Estimates for ideal, clean interfaces

Crystal; Method; Remark; Work of separation [J/m²]
platinum(111) (Fm-3m)/YGe3(021) (Cmcm); ML-predicted r2SCAN+rVV10; -; 3.67
hafnium monosilicide (210) (Pnma)/magnesium sulfide (100) (Fm-3m); ML-predicted r2SCAN+rVV10; this method failed a lab check: work of separation; 1
Pt(001) on Si-ended RuSi(111) (caesium chloride structure); ML-predicted r2SCAN+rVV10; this method has passed no lab check, and failed one on pairs that react; 4.57
P63mc Ru7B3(0001) on Fm-3m Ar(111); ML-predicted r2SCAN+rVV10; this method failed a lab check: work of separation; 0.23